NaAl2TlS4 [P-4m2]
functional: ML-r²SCAN+rVV10
isotope-pure κph at T = 300 K, averaged over directions (BTE, r2SCAN): 1.68 W/(m·K)

GaAsS3 [Pnma], at 300 K
functional: ML-r²SCAN+rVV10
lattice thermal conductivity κl in the absence of isotopic disorder: 2.25 W/(m·K)

MgAl2Se4 [I-4], at 300 K
functional: ML-r²SCAN+rVV10
lattice thermal conductivity κl in the absence of isotopic disorder: 8.0 W/(m·K)

Ba2GeO4 [I4/mmm], at 300 K
functional: ML-r2SCAN
lattice thermal conductivity κl in the absence of isotopic disorder: 6.6 W/(m·K)

ordered CaTe0.25S0.75 [Pm-3m]
functional: ML-r2SCAN
isotope-pure κph at T = 300 K, averaged over directions (BTE, r2SCAN): 6.8 W/(m·K)

Na3B5O9·H2O [Pca21], at 300 K
functional: ML-r2SCAN
lattice thermal conductivity κl in the absence of isotopic disorder: 1.66 W/(m·K)

C10H14CoN4O8 [P-1]
functional: ML-r²SCAN+rVV10
isotope-pure κph at T = 300 K, averaged over directions (BTE, r2SCAN): 2.08 W/(m·K)

Si3Ag6Ir4Se9S6 [P-3m1]
functional: ML-r2SCAN
isotope-pure κph at T = 300 K, averaged over directions (BTE, r2SCAN): 1.42 W/(m·K)

CsRh3S5 [C2/m], at 300 K
functional: ML-r²SCAN+rVV10
lattice thermal conductivity κl in the absence of isotopic disorder: 4.7 W/(m·K)

Li2InGaO4 [P-3m1], at 300 K
functional: ML-r2SCAN
lattice thermal conductivity κl in the absence of isotopic disorder: 7.3 W/(m·K)

LiMgTa2Te4Cl [P-6c2], temperature: 300
functional: ML-r2SCAN
isotope-pure κph at T = 300 K, averaged over directions (BTE, r2SCAN): 2.09 W/(m·K)

monocalcium gallate (CaGa2O4) [P6_3]
functional: ML-r2SCAN
isotope-pure κph at T = 300 K, averaged over directions (BTE, r2SCAN): 1.68 W/(m·K)

CuSnF6 [Cc], at 300 K
functional: ML-r2SCAN
lattice thermal conductivity κl in the absence of isotopic disorder: 2.75 W/(m·K)

Zn15Sn8GeO32 [C2/m], at 300 K
functional: ML-r2SCAN
lattice thermal conductivity κl in the absence of isotopic disorder: 6.4 W/(m·K)

Cd6HgB4Te5As4S2 [I-4], at 300 K
functional: ML-r²SCAN+rVV10
lattice thermal conductivity κl in the absence of isotopic disorder: 1.75 W/(m·K)

dilithium cyanamide (Li2CN2) [I4/mmm]
functional: ML-r2SCAN
isotope-pure κph at T = 300 K, averaged over directions (BTE, r2SCAN): 15.9 W/(m·K)